To the reader: each result here is what a machine-learned model estimates the named functional would give, not a calculation or measurement. Some random noise has been added.

Next is the Sn(100)/B-ended ScB2(11-21) (aluminium diboride type) interface after the addition of S at a dose of 1.3e15 cm^-2 (remark: this method has passed no lab check, and failed one on pairs that react), where estimated r²SCAN+rVV10 puts the work of adhesion (energy per area to part the interface into relaxed surfaces, leaving the impurity where the energy is lower) at about 0.84 J/m2.
Applied to the dopant-decorated vacancy AsBi2V in diamond-cubic Ge (Fd-3m), estimated DFT-HSE06 gives the total binding energy (fully separated minus clustered, neutral charge states throughout) as about 4.8 eV.
For Te on O's site next to interstitial Cl in rutile SnO2 (P42/mnm), the binding energy (neutral pair from neutral constituents, positive means attraction) expected from estimated DFT-HSE06 is 2.7 eV.
For a vacancy of Se next to Al on Zn's site in zinc-blende ZnSe (F-43m), the binding energy of the complex for neutral pair from neutral constituents (> 0 is attractive) at the estimated DFT-HSE06 level of theory is 0.7 eV.
Turning to a single S interstitial sitting between the a-TiZrO4 film and the Ge(001) surface (remark: an idealized interface; a learned potential made the glass), the estimated DFT-r2SCAN segregation energy per atom (most stable interface position minus a position inside the semiconductor) amounts to -2.0 eV.
With estimated DFT-HSE06, the pair binding energy (energy released on pairing) for neutral pair from neutral constituents for a vacancy of In next to interstitial Co in CuAu-I ordered InGaAs2 (P-4m2, an ordered alloy) is 3.10 eV.
For a system consisting of Mo(110) in contact with PtSi(111) (MnP type) across an interface containing 11.3 C atoms per square nanometre (remark: not checked against measurements), the estimated DFT-r2SCAN relaxed separation energy per unit area is 0.8 J/m2.
For the interface segregation energy (lowest-energy interface site minus semiconductor bulk site) for a single Au interstitial at an interface site in the Na/Si(110) stack (remark: an idealized interface), the estimated DFT-r2SCAN value is about -2.96 eV.
According to estimated DFT-HSE06, the binding energy for neutral pair from neutral constituents (positive means attraction) for the S_i-Co_i associate in anatase O2Ti equals 2.2 eV.
The estimated DFT-r2SCAN data give the relaxed work of separation (cost per unit area of detaching the film, with the impurity on the more favourable face) for a layer of Fe(110) on a substrate of HfC(001) (rock salt type) with C at 4.0 atoms per nm² sandwiched between them (remark: not checked against measurements) as about 3.18 J/m2.
Estimated DFT-HSE06 puts the binding energy of the complex (energy released on pairing) for neutral defects for a substitutional C atom complexed with a substitutional Pt atom in germanium (Ge) at about 0.1 eV.
Applied to the Au-Ti pair (Au_i–Ti_Zr) in HfZrO4 (Pc, #7, ordered alloy), estimated DFT-HSE06 gives the binding energy of the complex (positive if bound) for neutral pair from neutral constituents as 1.46 eV.
Going by estimated DFT-HSE06, the trap binding energy (last interstitial only, all species neutral, positive if trapped) for diamond cubic Si (Fd-3m) containing an extra Ru atom between lattice sites attached to a single As3V defect should be 1.97 eV.
